Machine-learning estimates, not calculations

Calculations on Ag on Hf's site next to I on O's site in HfO2 [Pca21] with ML-HSE06 yield an association energy (energy released on pairing) for (Ag_Hf-I_O)^•• from Ag_Hf′ + I_O^••• of 2.86 eV.